Rough figures, taken from calculations and perturbed at random

| Crystal | Space group | Case | Functional | Remark | Result |
|---|---|---|---|---|---|
| gallium nitride GaN | - | defect pair of Cd replacing Ga and Fe replacing Ga | approximate HSE06 | - | Eb (positive = bound) for neutral pair from neutral constituents 0.53 eV |
| 4H-SiC | P63mc | defect pair of Be replacing Si and Be replacing Si | approximate HSE06 | Be_Si–Be_Si(0) may not be converged; Be_Si–Be_Si can rearrange into a lower defect | Eb (positive = bound) for neutral pair from neutral constituents 0.49 eV |
| monoclinic HfO2 | P21/c | C on O's site next to In on Hf's site | approximate HSE06 | - | Eb (positive = bound) for C_O⁺ + In_Hf⁻ -> (C_O-In_Hf)⁰ 1.09 eV |
| low quartz (SiO2) | - | defect pair of Zr replacing Si and Cu in an interstitial position | approximate HSE06 | - | Eb (positive = bound) for Zr_Si⁰ + Cu_i²⁺ -> (Zr_Si-Cu_i)²⁺ 0.69 eV |